These calculated values have been blurred a little, so none is exact.

We consider Cu diffusing interstitially in θ-aluminum oxide (q = +1), for which the approximate r2SCAN meta-GGA 3D migration energy E_m (upper bound) is about 1.91 eV.
With the approximate PBE0 functional, the association energy for Al_Zr[-] + Va_O[2+] -> (Al_Zr–Va_O)[+] (positive means attraction) for the vacancy–Al complex (Va_O–Al_Zr) in HfZrO₄ (HZO) (Pc, ordered alloy structure) works out to about 1.72 eV.
The approximate r2SCAN meta-GGA prediction for the 3D migration energy E_m (upper bound) of B diffusing interstitially in orthorhombic yttrium trifluoride (q = +3) is 1.66 eV.
Based on approximate r2SCAN meta-GGA, the double acceptor level (-/2-) above E_v for the Ti–Ga complex (Ti_Hf–Ga_Hf) in HfZrO₄ (HZO) (Pc, ordered alloy structure) is estimated at 3.79 eV.
The entry for the Si–Al complex (Si_B–Al_B) in h-boron nitride records the approximate PBE0 association energy for Al_B[0] + Si_B[-] -> (Al_B–Si_B)[-] (positive means attraction) as 1.12 eV.
Based on approximate HSE06 + SOC, the ΔE_seg (bulk reference) for B_Si at the a-Ti₀.₅₀Si₀.₅₀/Si contact (plane 4, site 1, 4 Si neighbours, sample 26) is estimated at about -1.2 eV.
In the approximate r2SCAN meta-GGA description of N migration by the vacancy mechanism in HfO2 (Pca21, polar orthorhombic, on O's site, paired with a vacancy of O, charge -1) (remark: The program warned of excitonic_instability at the lowest form or on the highest hop, so an electronic state may not be the lowest; At the highest saddle the closed shell isn't the lowest electronic state; If the spin changes on the way, to 2 unpaired electrons, the barrier in HSE06 could be as low as 3.03 eV), the 3D migration energy E_m (upper bound) is 3.31 eV.
Checked the approximate PBE0 donor level (+/0) above E_v for the Nb–Hf complex (Nb_Zr–Hf_Zr) in m-zirconium dioxide and got 4.48 eV.
In this work, the E_form(vacancy) for vacancy-mediated Ti diffusion on the Ni sublattice in fcc nickel at the approximate r2SCAN meta-GGA level is about 1.6 eV.
Approximate r2SCAN meta-GGA puts the work of separation W_sep without relaxation for crystalline Ti3Mo on amorphous HfO2 with 4.5 O/nm² between them (remark: a learned potential made the glass) at 3.62 J m⁻².
We consider Cu(001) deposited on baddeleyite-type ZrO₂(111), for which the approximate r²SCAN+rVV10 with HSE06 band edges electron barrier height is 1.3 eV.
The approximate r2SCAN meta-GGA result for the highest transition state energy for dopant hopping of vacancy-mediated Al diffusion on the Ta sublattice in rock-salt tantalum monocarbide (remark: The lowest form has the vacancy as far from the guest as the definition allows, so they may repel, and be kept together only by the definition) is about 2.60 eV.
For the Si–N complex (Si_Ga–N_O) in β-gallium(III) oxide, the approximate HSE06 hybrid DFT association energy for neutral defects (positive means attraction) is about 2.22 eV.
At the approximate PBE0 level, the association energy for B_Al[0] + Li_Al[0] -> (B_Al–Li_Al)[0] (positive means attraction) for B on Al's site next to Li on Al's site in wurtzite AlN (P63mc) is about 0.27 eV.
Checked the approximate r²SCAN+rVV10 with HSE06 band edges band offset VBM(PdS₂) − VBM(AlOCl) for AlOCl on PdS2 (remark: this method failed a lab check: barrier for holes) and got 2.5 eV.
